Estimated by a model fitted to DFT

| crystal | theory | remark | work of separation W_sep [J m-2] |
|---|---|---|---|
| Ba2Nb5O9(001) [P4/mmm] on a SrBiO3(10-1) [P2_1/c] substrate | surrogate r²SCAN+rVV10 | this method failed a lab check: work of separation | 2.21 |
| AlF3(0001) [R-3c] on a CaMg2Bi2(0001) [P-3m1] substrate | surrogate r²SCAN+rVV10 | - | 1.14 |
| TmIn3(100) [Pm-3m] on a Zr2Ni(110) [I4/mcm] substrate | surrogate r²SCAN+rVV10 | - | 3.02 |
| Pm-3m BaNbO3(111) on P63/mmc InSe(0001) | surrogate r²SCAN+rVV10 | this method failed a lab check: work of separation | 0.99 |
| I4/mcm Co2B(101) on I4/mcm CuAl2(101) | surrogate r²SCAN+rVV10 | - | 3.95 |
| Pmmn Cu3Al(100) on P-3m1 Er2O2Se(0001) | surrogate r²SCAN+rVV10 | this method failed a lab check: work of separation | 1.13 |
| PtS(101) [P4_2/mmc] on an InSe(0001) [R3m] substrate | surrogate r²SCAN+rVV10 | - | 0.27 |
| Pm-3m TiIr3(111) on R-3m Ba3Nb2O8(0001) | surrogate r²SCAN+rVV10 | this method failed a lab check: work of separation | 0.48 |
| Ge2Sb2Te5(0001) [P-3m1] on a Ga4GeO8(20-1) [C2/m] substrate | surrogate r²SCAN+rVV10 | - | 0.29 |
| CuZn(110) on Bi2O3(010) (bismite structure) | surrogate r²SCAN+rVV10 | this method failed a lab check: a work of adhesion's change between two substrates | 0.63 |
| Pt(100) [Fm-3m] on a TaN(10-10) [P-62m] substrate | surrogate r²SCAN+rVV10 | - | 4.63 |
| ZrSi2(001) [Cmcm] on a Co(111) [Fm-3m] substrate | surrogate r²SCAN+rVV10 | - | 3.64 |